Estimated by a model fitted to DFT

ML-HSE06 gives N on Al's site next to interstitial Mn in wurtzite AlN (P63mc) a binding energy for N<sub>Al</sub><sup>1-</sup> + Mn<sub>i</sub><sup>0</sup> -> (N<sub>Al</sub>–Mn<sub>i</sub>)<sup>1-</sup> (energy released on pairing) of 4.35 eV.
ML-estimated HSE06 gives interstitial cobalt (Co<sub>i</sub>) diffusion in hexagonal boron nitride (P6<sub>3</sub>/mmc, no. 194) (hexagonal, q = 0) a migration barrier of 0.14 eV.
ML-predicted r2SCAN predicts that interstitial potassium (K<sub>i</sub>) diffusion in cubic calcium fluoride (Fm-3m, no. 225) (fluorite-type, q = +1) has a migration barrier of 1.84 eV.
ML-HSE06 predicts that the vacancy-niobium pair (V<sub>O</sub>–Nb<sub>Mg</sub>) in magnesium oxide has a binding energy for Nb<sub>Mg</sub><sup>1+</sup> + V<sub>O</sub><sup>0</sup> -> (Nb<sub>Mg</sub>–V<sub>O</sub>)<sup>1+</sup> (energy released on pairing) of 0.73 eV.
ML-predicted HSE06 gives the magnesium-germanium pair (Mg<sub>Cu</sub>–Ge<sub>Cu</sub>) in cuprite cuprous oxide a binding energy for Ge<sub>Cu</sub><sup>0</sup> + Mg<sub>Cu</sub><sup>0</sup> -> (Ge<sub>Cu</sub>–Mg<sub>Cu</sub>)<sup>0</sup> (energy released on pairing) of 0.68 eV.
surrogate HSE06 gives interstitial Cr next to interstitial O in diamond-cubic Ge (Fd-3m) (remark: shallow levels aren't counted) a (1+/0) donor level above the valence band of 0.69 eV.
ML-HSE06 predicts that Be on Ga's site next to a vacancy of Zn in InGaZnO4 (P2/m) (an ordered alloy) has a binding energy for Be<sub>Ga</sub><sup>0</sup> + V<sub>Zn</sub><sup>1+</sup> -> (Be<sub>Ga</sub>–V<sub>Zn</sub>)<sup>1+</sup> (energy released on pairing) of 0.75 eV.
ML-predicted HSE06 predicts that the sulfur-calcium pair (S<sub>i</sub>–Ca<sub>Zn</sub>) in zinc blende ZnS (F-43m, no. 216) has a binding energy for n-type limit, E<sub>F</sub> = E<sub>c</sub> (energy released on pairing) of 0.47 eV.
estimated HSE06 gives the cadmium-carbon pair (Cd<sub>In</sub>–C<sub>O</sub>) in cubic indium oxide a binding energy for n-type limit, E<sub>F</sub> = E<sub>c</sub> (energy released on pairing) of 1.58 eV.
surrogate HSE06 predicts that the nitrogen-copper pair (N<sub>O</sub>–Cu<sub>La</sub>) in A-lanthanum oxide (remark: shallow levels aren't counted) has a (2+/1+) double donor level below the conduction band of 3.18 eV.
ML-HSE06 predicts that Ag on Si's site next to Zn on Si's site in β-Si3N4 (P63/m) has a binding energy for Ag<sub>Si</sub><sup>1-</sup> + Zn<sub>Si</sub><sup>1-</sup> -> (Ag<sub>Si</sub>–Zn<sub>Si</sub>)<sup>2-</sup> (energy released on pairing) of 0.17 eV.
ML-estimated r2SCAN gives Cu migration by the interstitial mechanism in GaN (P63mc) (wurtzite, charge +2) a migration barrier of 0.89 eV.
ML-estimated HSE06 predicts that a potassium-vacancy complex (V<sub>C</sub>–K<sub>C</sub>) in diamond (carbon) has a binding energy for neutral pair from neutral constituents (energy released on pairing) of 10.2 eV.
ML-predicted HSE06 gives the copper-carbon pair (Cu<sub>i</sub>–C<sub>As</sub>) in aluminum arsenide a binding energy for p-type limit, E<sub>F</sub> = E<sub>v</sub> (energy released on pairing) of 0.64 eV.
ML-estimated HSE06 predicts that the manganese-aluminum pair (Mn<sub>i</sub>–Al<sub>Hf</sub>) in monoclinic hafnium oxide has a binding energy for Al<sub>Hf</sub><sup>1-</sup> + Mn<sub>i</sub><sup>1-</sup> -> (Al<sub>Hf</sub>–Mn<sub>i</sub>)<sup>2-</sup> (energy released on pairing) of 0.4 eV.
estimated r2SCAN gives interstitial tin (Sn<sub>i</sub>) diffusion in hexagonal tungsten disulfide (P6<sub>3</sub>/mmc, no. 194) (bulk 2H, q = +4) a migration barrier of 1.5 eV.